These calculated values have been blurred a little, so none is exact.

The approximate r2SCAN+rVV10 functional places the ideal work of separation for Cmcm Sr2Ta2O7(010) on Pnma LaCrO3(100) at 1.66 J m⁻².
We report the approximate HSE complex binding energy (isolated defects minus complex) for neutral defects for V_Te-P_Te in zinc-blende ZnTe (remark: P_Te–v_Te can rearrange into a lower defect; v_Te can rearrange into a lower defect) as about 1.30 eV.
The metastable (4+/3+) charge transition level above the VBM for S_O-S_O in monoclinic hafnium dioxide (P21/c) (remark: a level of S_O–S_O may be missing), according to approximate r²SCAN, is 0.86 eV.
The approximate r2SCAN with HSE06 band edges data give the electron injection barrier for the ZrNi3/Ge(100) interface (remark: this method failed its lab check) as about 0.49 eV.
When substitutional Se on Ge site 3, coordinated by 1 Ti, 1 Ge and 2 Si, in atomic layer 3 of the Si0.5Ge0.5/amorphous Ti0.62(Si,Ge)0.38 interface (sample 3) is treated with approximate HSE06+SOC, the dopant segregation energy referenced to the bulk is -2.53 eV.
Property: Eb (solute–vacancy, positive = attractive); system: vacancy-mediated vanadium diffusion on the nickel sublattice in fcc nickel (Fm-3m); approximate r²SCAN value: about -0.01 eV.
Next is the junction between GaN and Al0.1875Ga0.8125N (substrate: ZnO(0001)), where approximate HSE06+SOC puts the conduction band discontinuity ΔEc (positive if higher in Al0.1875Ga0.8125N) at about 0.10 eV.
The approximate HSE number for the valence band discontinuity ΔEv (positive if higher in Al0.25Ga0.75As) of the interface of Al0.25Ga0.75As grown on (001) GaAs is -0.2 eV.
Applied to WS2 on WSeTe (remark: this method failed a lab check: barrier for holes), approximate r2SCAN+rVV10 with HSE06 band edges gives the valence band discontinuity ΔEv (positive if higher in WSeTe) as 0.32 eV.
System: Cl on O's site next to La on Al's site in alpha-Al2O3 (R-3c); functional: approximate r²SCAN; (2+/1+) charge transition level above the VBM: 0.0 eV.
Within approximate r²SCAN, the complex binding energy (isolated defects minus complex) for F_O¹⁺ + W_Hf²⁻ -> (F_O–W_Hf)¹⁻ for W_Hf-F_O in HfZrO4 (hafnium zirconate) (Pc, alloy with ordered site occupancy) comes to about 0.6 eV.
The entry for the junction between InP and InAs (substrate: InP(001)) records the approximate HSE06+SOC conduction band discontinuity ΔEc (positive if higher in InAs) as about -0.5 eV.
Going by approximate r2SCAN+rVV10, the ideal work of separation for P63/mmc GaSe(0001) on P-3m1 MgAl2C2(0001) should be about 0.8 J m⁻².
The approximate HSE number for the complex binding energy (isolated defects minus complex) for neutral defects of Sc_Si-Ga_Si in 4H-carborundum is 0.0 eV.
For the E_seg at the most stable site of Sc in the Ru matrix (T = 600 K), approximate r²SCAN yields -0.71 eV.
With the approximate HSE functional, the complex binding energy (isolated defects minus complex) for neutral defects for Be on Ga's site next to Zn on Ga's site in CuAu-I ordered InGaAs2 (P-4m2, an ordered alloy) works out to about -0.28 eV.
